Properties predicted by machine learning for known or invented materials (not simulated directly):

Compound, Symmetry, Case, Functional, Remark, Result
"a-SiLaON (38 at.% Si, 2 at.% La, 22.2 at.% O and 37.8 at.% N)", -, -, ML-r²SCAN+rVV10, a learned potential made the glass, formation energy per atom -1.7 eV atom⁻¹
Sr-terminated SrZrO₃(010) covered by Nb(110), -, -, ML-r²SCAN+rVV10 with HSE06 band edges, -, Schottky barrier to the conduction band 0.9 eV
LiBaSb, Pnma, -, ML-r²SCAN+rVV10, -, mean κ_lat at 300 K with no phonon–isotope scattering (r2SCAN phonon BTE) 2.3 W/mK
GaInF₄, Cm, (010) surface, ML-r2SCAN meta-GGA, -, surface energy 0.3 J/m^2
AlSb(001)/Hf₂Ga interface, -, -, ML-r²SCAN with HSE06 band edges, this method failed a lab check, Schottky barrier to the conduction band 1.0 eV
LaPdGa₄, Cmcm, -, ML-r2SCAN meta-GGA, -, plasma frequency 4.5 eV
"amorphous SiO₂/HfO₂ with a mixed-oxide dipole layer (50% Li, 50% Dy)", -, -, ML-r2SCAN meta-GGA, a learned potential made the glass; this method failed a lab check; the HfO2 is largely crystalline, Vt shift -0.67 V
LaBi₂O₄At, P4/mmm, "(102) surface, from the bulk band edges", ML-r2SCAN meta-GGA, -, VBM depth below vacuum 5.3 eV
Y₂Pt₃Al₅, Ibam, (010) surface, ML-r2SCAN meta-GGA, -, work function 3.9 eV
amorphous Ge39Te46S15, -, -, ML-r²SCAN with HSE06's shift, a learned potential made the glass; this method failed a lab check, estimated optical band gap (Tauc) 0.5 eV
Zr₂O₃Te, P4/nmm, Teᵢ defect, ML-DD-RSH-CAM, further charges may be stable, donor level (+1/0) above Ev 0.6 eV
"In₀.₁₈₇₅Ga₀.₈₁₂₅As₀.₆₈₇₅Sb₀.₃₁₂₅/Cd₀.₈₇₅Zn₀.₁₂₅S, pseudomorphic on GaSb(001)", -, -, ML-HSE06 + spin-orbit coupling, this method failed a lab check, barrier height for electrons going from In₀.₁₈₇₅Ga₀.₈₁₂₅As₀.₆₈₇₅Sb₀.₃₁₂₅ to Zn₀.₁₂₅Cd₀.₈₇₅S 0.1 eV
Sr₂Pd₃AlGe₄, P-4m2, -, ML-r2SCAN meta-GGA, -, plasma frequency 4.8 eV
"InAs/Hg₀.₁₂₅Zn₀.₂₅Cd₀.₃₁₂₅Mg₀.₃₁₂₅Se, pseudomorphic on InP(001)", -, -, ML-HSE06 + spin-orbit coupling, this method failed a lab check, barrier height for holes going from InAs to Hg₀.₁₂₅Zn₀.₂₅Cd₀.₃₁₂₅Mg₀.₃₁₂₅Se 1.1 eV
Ni₄AuZn₅, P4/mmm, -, ML-r2SCAN meta-GGA, -, formation energy per atom -0.2 eV atom⁻¹
Cu3VSe4, P-43m, Ni on Cu's site, ML-r²SCAN with HSE06 band edges, further charges may be stable, acceptor level (0/−1) above Ev 1.2 eV
CaGa₅Rh, I-4m2, -, ML-r2SCAN meta-GGA, -, formation energy per atom -0.5 eV atom⁻¹
TiVNi₂, P2₁/m, -, ML-r2SCAN meta-GGA, -, bulk modulus B 181 GPa
MgHgZn₂S₄, Pbam, "N_S defect, in the growth that favours it most", ML-r²SCAN+rVV10 with HSE06 band edges, further charges may be stable, E_form (EF at midgap) 3.3 eV
tetragonal AgInS₂(110)/orthorhombic Ag₂BaSnSe₄(001) stack, -, -, ML-r²SCAN+rVV10 with HSE06 band edges, -, barrier height for holes going from AgInS₂ to Ag₂BaSnSe₄ -1.1 eV
MgSc2HfTe6, P-31c, -, ML-r²SCAN+rVV10, -, formation energy per atom -1.2 eV atom⁻¹
R-3m KSmS2(0001) on P-3m1 MgI2(0001), -, -, ML-r²SCAN+rVV10 with HSE06 band edges, 4f levels left out, barrier height for holes going from KSmS₂ to MgI₂ 3.7 eV
CsAt, Pm-3m, -, ML-r²SCAN+rVV10, -, formation energy per atom -1.6 eV atom⁻¹
SrBr₂, Fm-3m, (111) surface, ML-r2SCAN meta-GGA, -, VBM depth below vacuum 7.2 eV